Surrogate-model predictions

| crystal | symmetry | case | theory | remark | result |
|---|---|---|---|---|---|
| m-hafnium dioxide | - | Mg-for-Hf substitution paired with a Se-for-O substitution | ML-predicted hybrid DFT (HSE06) | - | binding energy (positive if they attract) (Fermi level at mid-gap) 0.82 eV |
| wurtzite GaN | P63mc | C on N's site next to interstitial N | ML-estimated hybrid DFT (HSE06) | shallow levels aren't counted | transition level above valence band (0/-1) 2.98 eV |
| monoclinic gallia | - | C-for-Ga substitution paired with a P-for-O substitution | ML-predicted hybrid DFT (HSE06) | shallow levels aren't counted | transition level above valence band (+4/+2) 1.79 eV |
| monoclinic ordered Hf0.5Zr0.5O2 | Pc | Ba-for-Zr substitution paired with an Y-for-Zr substitution, an ordered alloy | ML-estimated hybrid DFT (HSE06) | shallow levels aren't counted | transition level above valence band (0/-1) 0.88 eV |
| beta-trisilicon tetranitride | P63/m | Be-for-Si substitution paired with a Hf-for-Si substitution | ML-hybrid DFT (HSE06) | - | binding energy (positive if they attract) (Be_Si(-2) + Hf_Si(0) → Be_Si–Hf_Si(-2)) 0.36 eV |
| B4 zinc monoxide | - | Al-for-Zn substitution paired with an As-for-O substitution | surrogate hybrid DFT (HSE06) | - | binding energy (positive if they attract) (Al_Zn(+1) + As_O(0) → Al_Zn–As_O(+1)) 0.05 eV |
| 4H-carborundum | P63mc | C vacancy paired with the F interstitial | ML-hybrid DFT (HSE06) | shallow levels aren't counted | transition level above valence band (+3/+2) 0.43 eV |
| corundum (aluminium oxide) | - | Ag-for-Al substitution paired with a Se-for-O substitution | estimated hybrid DFT (HSE06) | - | binding energy (positive if they attract) (between neutral defects) 2.73 eV |
| wurtzite aluminium nitride | - | Mn-for-Al substitution paired with a Mn-for-Al substitution | ML-hybrid DFT (HSE06) | - | binding energy (positive if they attract) (Fermi level at the valence band's top) -1.53 eV |
| diamond cubic Si | Fd-3m | interstitial Cr next to interstitial Si | ML-hybrid DFT (HSE06) | - | binding energy (positive if they attract) (Cr_i(+1) + Si_i(-1) → Cr_i–Si_i(0)) 2.24 eV |
| bixbyite indium sesquioxide | - | Si-for-In substitution paired with the Cu interstitial | estimated hybrid DFT (HSE06) | - | binding energy (positive if they attract) (Fermi level at the conduction band's bottom) 0.36 eV |
| monoclinic ZrO2 | P21/c | W on Zr's site next to interstitial F | ML-predicted hybrid DFT (HSE06) | - | binding energy (positive if they attract) (W_Zr(-1) + F_i(-1) → W_Zr–F_i(-2)) -0.05 eV |